Surrogate-model predictions

{"compound": "monoclinic HfO2", "space_group": "P21/c", "system": "Nb atom occupying a Hf site paired with Nb substituting for Hf", "method": "ML-estimated HSE06", "remark": "shallow levels aren't counted", "ε(+2/+1) measured down from the conduction band edge [eV]": 2.18}